At the ML-HSE06 level, Rb2PdSe2 (space group Immm) shows an electronic permittivity of 5.32.

According to an ML model of the study of a defect (r2SCAN, against HSE06's band edges, with one trapped carrier's self-interaction removed), Y on Cr's site in CrY3O6 (space group P-1) (remark: further charges may be stable) has a defect's formation energy in mid-gap, under the growth that favours it of 1.00 eV.

According to ML-r²SCAN, the (100) surface plane of Ti6Si8TeS (space group Imm2) has a surface energy of 0.96 J/m².

According to ML-r²SCAN, KNbS2 (space group Pm) has a static dielectric constant of 12.8.

According to ML-r2SCAN+rVV10 with HSE06 band edges, monolayer HfSe2 on AuIn2(111) (remark: this method failed a lab check) has an electron barrier of 0.21 eV.

At the ML-r²SCAN level, the (301) surface plane of GdFeO3-type YVO3 shows a surface energy of 1.58 J/m².

At the ML-r2SCAN+rVV10 with HSE06 band edges level, HfSiO4(101) with a Zr(0001) overlayer shows an electron barrier of 2.60 eV.

According to ML-r2SCAN+rVV10 with HSE06 band edges, CdSiAs2(110)/PbTe(100) has a valence offset (film less substrate) of 0.01 eV.

According to ML-r2SCAN+rVV10, Ru2IrN7 (space group P21/c) has a formation energy of 0.16 eV per atom.

At the ML-r²SCAN level, the (103) surface of Ti2Ag (space group I4/mmm) shows a surface energy of 1.83 J/m².

According to ML-r2SCAN+rVV10, Ga3AsS3 (space group P63mc) has a static dielectric constant of 9.9.

At the ML-r²SCAN level, the (110) surface plane of KNaEu2S2 (space group Cmcm) shows a work function of 2.04 eV.

At the ML-r2SCAN+rVV10 level, amorphous Hf0.97Zr0.03O2 (remark: a learned potential made the glass) shows a formation energy of -3.73 eV/atom.

At the ML-r2SCAN with HSE06 band edges level, PdSn on Si(111), with Li segregated at the interface (remark: this method failed a lab check) shows an electron barrier of 0.58 eV.

According to ML-r2SCAN+rVV10 with HSE06 band edges, a substitutional F impurity at the S site in indium monosulfide (space group R3m) (remark: further charges may be stable) has a transition level above valence band (0/-1) of 1.26 eV.

According to ML-r²SCAN, the Rh(Pb) alloy at 700 K has a free energy of segregation to grain boundaries of -0.87 eV.